| formula | space group | case | functional | result |
|---|---|---|---|---|
| tetragonal GeO₂(100) on monoclinic Sc₂Si₂O₇(010), fit 2 | - | - | ML-r²SCAN+rVV10 with HSE06 band edges | hole barrier from GeO₂ into Sc₂Si₂O₇ -2.3 eV |
| nickel ruthenium sulfide (NiRuS₄) | P2₁/c, No. 14 | - | ML-r2SCAN | electron effective mass 1.3 m_0 |
| platinum rhodium antimonide (Pt₃Rh₄Sb₄) | Ibam, No. 72 | - | ML-r2SCAN | predicted VBM–CBM gap 0.0 eV |
| Li3Al3ZnIn9AsS19 | P-1 | at 300 K | ML-r²SCAN+rVV10 | κ_L (isotopically pure) 2.7 W m⁻¹ K⁻¹ |